Approximate values from a learned model for real and hypothetical materials.

Calculations on a (111) slab of ZnCrAsSe3 in Pmn21 with ML-r²SCAN+rVV10 yield an ionization potential of 5.3 eV.
Calculations on the SbPO3 bilayer with ML-r²SCAN+rVV10 (remark: this method failed a lab check) yield a work of separation of 0.32 J/m².
With ML-r²SCAN+rVV10 with HSE06 band edges, we obtain for a film of cubic LaN(100) on cubic ZnS(110), fit 2 a valence offset (film less substrate) of 1.1 eV.
With ML-r²SCAN with HSE06 band edges, we obtain for nitrogen replacing oxygen (N_O) in CrWO4 in C2/m (remark: further charges may be stable) a transition level above valence band (0/-1) of 1.0 eV.